# Values estimated by a neural network for real and hypothetical materials (not calculations)

At the ML-r²SCAN level, Bi3Al5O12 [Ia-3d] shows an ion-clamped dielectric constant of 4.59.

According to ML-HSE06, ScUO4 [P2_1/c] has an ion-clamped dielectric constant of 4.51.

According to ML-r²SCAN, Si3CBr4O8F20 [I-4] has a high-frequency dielectric constant ε∞ (r2SCAN) of 2.19.

According to ML-r²SCAN, RbMnNpO6 [P312] has a high-frequency dielectric constant ε∞ (r2SCAN) of 4.42.

According to ML-r²SCAN, Pb2Ti3O8 [Cm] has an ion-clamped dielectric constant of 6.07.

According to ML-r2SCAN and r2SCAN+rVV10, Mg3CdS4 [Pm-3m] has an ion-clamped dielectric constant of 5.79.

At the ML-r²SCAN level, CsCa2AcC10O14 [C2/c] shows a high-frequency dielectric constant ε∞ (r2SCAN) of 2.76.

At the ML-r²SCAN level, Na3TaNb2B6O18 [Pc] shows a high-frequency dielectric constant ε∞ (r2SCAN) of 3.26.

At the ML-r²SCAN level, Sc2VAg2Te2Se3 [P1] shows a high-frequency dielectric constant ε∞ (r2SCAN) of 10.7.

At the ML-r²SCAN level, RaC2O4·H2O [C2/m] shows a high-frequency dielectric constant ε∞ (r2SCAN) of 2.63.

According to ML-r²SCAN, Ba2Ag2SSeF2 [P4mm] has an ion-clamped dielectric constant of 4.93.

At the ML-HSE06 level, Cu2HfO4 [P-1] shows an ion-clamped dielectric constant of 4.78.